Machine-learning estimates for materials that may not exist.

ML-r²SCAN run on TlKS2 in #166 finished: ε(0) = 18.2
ML-r²SCAN and r²SCAN+rVV10 run on AgYBaTe2Se in #63 finished: ε(0) = 15.1
ML-r²SCAN and r²SCAN+rVV10 run on Cd2MgSe3 in #146 finished: ε(0) = 8.5
ML-r²SCAN+U and HSE06 run on NiB4O7 in #216 finished: ε(0) = 7.8
ML-r²SCAN and HSE06 run on YScGaSbO7 in Ima2 finished: ε(0) = 17.0
ML-r²SCAN run on SrCaBN2Cl in R3m finished: ε(0) = 7.8
ML-r²SCAN run on NbRhO4 in #109 finished: ε(0) = 41.8
ML-r²SCAN+U and HSE06 run on CoWO7Se in #4 finished: ε(0) = 9.0
ML-r²SCANh run on BeSiSbP in #9 finished: ε(0) = 11.0
ML-r²SCAN run on ErPSe4 in R-3c finished: ε(0) = 8.8
ML-r²SCAN and HSE06 run on RuZnBi2O6 in #14 finished: ε(0) = 44.0
ML-r²SCAN and r²SCAN+rVV10 run on BaGeO2 in Pmc21 finished: ε(0) = 12.5
ML-r²SCAN+U and HSE06 run on TlCrS2O8 in #12 finished: ε(0) = 9.1
ML-r²SCAN run on PbIn2Al2Se7 in #33 finished: ε(0) = 17.7
ML-r²SCAN run on C13H22O5 in #2 finished: ε(0) = 3.70
ML-r²SCAN run on InAuZn2O4 in #194 finished: ε(0) = 10.0
ML-HSEsol run on Sn2InLiSe6 in #9 finished: ε(0) = 9.2
ML-HSEsol run on Al3ZnP3S in #31 finished: ε(0) = 9.3
ML-r²SCAN run on diarsenic pentoxide in #12 finished: ε(0) = 9.1
ML-r²SCAN run on MgCu2Se2 in #4 finished: ε(0) = 13.2
ML-r²SCAN run on Cs2NaScF6 in Fm-3m finished: ε(0) = 7.1
ML-r²SCAN+U run on strontium metaniobate in #200 finished: ε(0) = 189
ML-r²SCAN run on AgYBa2S6 in #166 finished: ε(0) = 20.3
ML-r²SCAN run on Ga2RaSi2O8 in #15 finished: ε(0) = 7.9
ML-r²SCAN run on Ca9Y2Te3O9 in P-421m finished: ε(0) = 15.9
ML-r²SCANh run on Be2MgO3 in #36 finished: ε(0) = 7.2
ML-r²SCAN+U and HSE06 run on W8Ag3UO28 in #1 finished: ε(0) = 41.0
ML-r²SCAN and r²SCAN+rVV10 run on SnAg2MgSe4 in #23 finished: ε(0) = 10.2
ML-r²SCAN and HSE06 run on Rh2MgSe4 in #227 finished: ε(0) = 11.9
ML-r²SCAN run on Sc2BaTe4 in #62 finished: ε(0) = 18.8
ML-B3LYP run on Sr2SiS4 in P21/m finished: ε(0) = 12.4
ML-r²SCAN run on Li4(OH)3Br in I4/mmm finished: ε(0) = 4.89